{"formula": "CaScInTeSe6", "sg": "C2", "xc": "ML-DFT (r2SCAN)", "effective mass of holes [m₀]": 0.79}